Estimates, from a fitted model

Parameter used for Co0.028AuRh2.772 — ML-estimated elastic modulus: 243 GPa
Reminder to self: ML-estimated elastic modulus E of CaGa2H13N3 = 22.4 GPa.
Gd0.03Ce0.97Cu2.2Ge2 is associated with an ML-estimated Young's modulus of 136 gigapascals.
Likewise, HfCrTiTaNbC5 possesses an ML-estimated Young's modulus of 445 gigapascals.